Sn(TeO3)2 (100) (#205); ML-r2SCAN; E_surf: 0.69 J/m^2
Zr5AgBr2 (P42/mcm), neutral Ag vacancy, Ag-rich; ML-r2SCAN; energy of formation: 1.56 eV
Si(SeO3)2 (#205), V_O; ML-r2SCAN with HSE06 band edges (remark: further charges may be stable); transition level ε(+1/0) measured from the VBM: 2.42 eV
Nb2Sb8Se3O3 (01-15) (#166); ML-r2SCAN+rVV10; E_vac − EF: 4.54 eV
KInTe2 (001) (#122); an ML model of the study of adsorption in HSE06+D4 (starting from r2SCAN's structures); ΔE_ads(COOH) at the HSE06-D4 level: 0.05 eV
51.1SiO2-35.2MgO-10.8La2O3-2.8Al2O3 glass (mol%); ML-HSE06 (remark: a learned potential made the glass); estimated band gap Eg including band-tail states: 5.59 eV
K0.5Ag0.5TaO3/Ca0.5Pb0.5Sn0.75Ge0.25O3 interface, strained to KTaO3 (001); an ML model of a dielectric-dependent hybrid + spin-orbit coupling (remark: this method failed a lab check); conduction band lineup (second layer measured from the first layer): 0.04 eV
84.4TiO2-15.6B2O3 glass (mol%); ML-r2SCAN+rVV10 (remark: a learned potential made the glass); elastic modulus (E): 101 GPa
TiSi2 (010) [Fddd] grown on TeO2 (101); ML-r2SCAN+rVV10 (remark: this method failed a lab check); work of separation (WoS): 2.06 J/m^2
Ga3Sn (001) (#59); ML-RPBE; adsorption energy of CO calculated with the RPBE functional: 0.01 eV
V4Cr3Pt (#123); ML-r2SCAN; resistivity ρ at 300 K: 21.5 μΩ cm
Fe3Pt/ZnSe (001) contact; ML-r2SCAN with HSE06 band edges (remark: this method failed a lab check); Schottky barrier height for electrons: 1.32 eV
ordered MgGeAs1.5P0.5 (#5); ML-r2SCAN; mean κ_lat at 300 K with no phonon–isotope scattering (r2SCAN phonon BTE): 14.7 W/mK
In0.1875Ga0.8125As/GaP0.8125Sb0.1875 on GaAs(001); ML-HSE06 + spin-orbit coupling (remark: this method failed a lab check); conduction band lineup (second layer measured from the first layer): 0.38 eV
Fm-3m ErAs(100) on P63/mmc Ti(0001); ML-r2SCAN+rVV10 (remark: this method failed a lab check); work of separation (WoS): 2.53 J/m^2
Ca2FeWO6 (1-20) (#1), from the bulk band edges; ML-HSE06; valence band maximum below the vacuum level: 5.18 eV